Approximate values from a learned model for materials that may not exist.

At the ML-r2SCAN+rVV10 level, Pb (001) on top of N-terminated Ta₂N (112̄1) (ε-Fe2N structure) (remark: this method failed a lab check) shows a W_sep of 0.9 J m-2.

According to ML-r2SCAN+rVV10, Fe (110) on top of NaTaO₃ (010) (orthorhombic perovskite structure) (remark: this method failed a lab check) has a W_sep of 0.8 J m-2.

At the ML-r2SCAN+rVV10 level, Cu (001) on top of N-terminated Ti₃AlN (001) (antiperovskite structure) (remark: this method failed a lab check) shows a W_sep of 2.9 J m-2.

At the ML-r2SCAN+rVV10 level, CoAl (110) on top of NaTaO₃ (120) (orthorhombic perovskite structure) (remark: this method failed a lab check) shows a W_sep of 1.0 J m-2.

At the ML-r2SCAN+rVV10 level, Ta (110) on top of Sb₂O₃ (100) (valentinite structure) (remark: this method failed a lab check) shows a W_sep of 1.3 J m-2.

At the ML-r2SCAN+rVV10 level, Al₃Sc (111) on top of O-terminated PdCoO₂ (0001) (delafossite structure) (remark: this method failed a lab check) shows a W_sep of 4.2 J m-2.

According to ML-r2SCAN+rVV10, Nb (110) on top of SnO₂ (100) (rutile structure) (remark: this method failed a lab check) has a W_sep of 4.3 J m-2.

At the ML-r2SCAN+rVV10 level, Rh (111) on top of CaTiO₃ (001) (orthorhombic perovskite structure) (remark: this method failed a lab check) shows a W_sep of 1.3 J m-2.

According to ML-r2SCAN+rVV10, Na (110) on top of HfC (110) (rock salt structure) (remark: this method failed a lab check) has a W_sep of 1.8 J m-2.

According to ML-r2SCAN+rVV10, Na (110) on top of AlF₃ (011̄2) (rhombohedral trifluoride structure) (remark: this method failed a lab check) has a W_sep of 0.7 J m-2.

At the ML-r2SCAN+rVV10 level, Bi (0001) on top of Hf-terminated SrHfO₃ (010) (orthorhombic perovskite structure) (remark: this method failed a lab check) shows a W_sep of 0.4 J m-2.

According to ML-r2SCAN+rVV10, CuAu (101) on top of SrO (001) (rock salt structure) (remark: this method failed a lab check) has a W_sep of 0.9 J m-2.

At the ML-r2SCAN+rVV10 level, Al (111) on top of Sr-terminated SrZrO₃ (101) (orthorhombic perovskite structure) (remark: this method failed a lab check) shows a W_sep of 1.1 J m-2.

According to ML-r2SCAN+rVV10, AgMg(110) on MoO2(010) (tugarinovite structure) (remark: this method failed a lab check) has a W_sep of 1.6 J m-2.

According to ML-r2SCAN+rVV10, Pt3Sn(111) on Mo2N(100) (anti-anatase structure) (remark: this method failed a lab check) has a W_sep of 3.3 J m-2.

At the ML-r2SCAN+rVV10 level, Sr(111) on Ni2Si(100) (Co2Si structure) (remark: this method failed a lab check) shows a W_sep of 2.3 J m-2.

At the ML-r2SCAN+rVV10 level, Cd (0001) on top of Ni₂B (101) (CuAl2 structure) (remark: this method failed a lab check) shows a W_sep of 2.5 J m-2.

According to ML-r2SCAN+rVV10, Na (110) on top of ZrC (001) (rock salt structure) (remark: this method failed a lab check) has a W_sep of 0.9 J m-2.

At the ML-r2SCAN+rVV10 level, Ta (110) on top of WO₃ (001) (monoclinic tungsten trioxide structure) (remark: this method failed a lab check) shows a W_sep of 2.8 J m-2.

According to ML-r2SCAN+rVV10, Rh (111) on top of Ta₂C (0001) (anti-CdI2 structure) (remark: this method failed a lab check) has a W_sep of 6.3 J m-2.

At the ML-r2SCAN+rVV10 level, Fe (110) on top of MgWO₄ (1̄11) (wolframite structure) (remark: this method failed a lab check) shows a W_sep of 1.4 J m-2.

At the ML-r2SCAN+rVV10 level, Au (001) on top of B₂O₃ (011̄1) (trigonal boria structure) (remark: this method failed a lab check) shows a W_sep of 0.3 J m-2.

At the ML-r2SCAN+rVV10 level, Pb(001) on Mo2N(001) (anti-anatase structure) (remark: this method failed a lab check) shows a W_sep of 1.7 J m-2.

According to ML-r2SCAN+rVV10, Pt₃Sn (111) on top of HfO₂ (001) (baddeleyite structure) (remark: this method failed a lab check) has a W_sep of 1.1 J m-2.

According to ML-r2SCAN+rVV10, Ir(111) on AlN(11−20) (wurtzite structure) (remark: this method failed a lab check) has a W_sep of 2.4 J m-2.

At the ML-r2SCAN+rVV10 level, Mo (110) on top of C-terminated W₂C (110) (ζ-Fe2N structure) (remark: this method failed a lab check) shows a W_sep of 4.4 J m-2.

According to ML-r2SCAN+rVV10, La(111) on ZrSiO4(100) (zircon structure) (remark: this method failed a lab check) has a W_sep of 1.4 J m-2.

At the ML-r2SCAN+rVV10 level, Y (0001) on top of Nb₂O₅ (111) (B-type pentoxide structure) (remark: this method failed a lab check) shows a W_sep of 3.5 J m-2.

According to ML-r2SCAN+rVV10, Fe (110) on top of VC (110) (rock salt structure) (remark: this method failed a lab check) has a W_sep of 5.1 J m-2.

At the ML-r2SCAN+rVV10 level, Cr (110) on top of NbO (110) (niobium monoxide structure) (remark: this method failed a lab check) shows a W_sep of 3.4 J m-2.

According to ML-r2SCAN+rVV10, Bi (0001) on top of CdF₂ (110) (fluorite structure) (remark: this method failed a lab check) has a W_sep of 0.5 J m-2.

At the ML-r2SCAN+rVV10 level, Cu (111) on top of YF₃ (001) (β-YF3 structure) (remark: this method failed a lab check) shows a W_sep of 0.6 J m-2.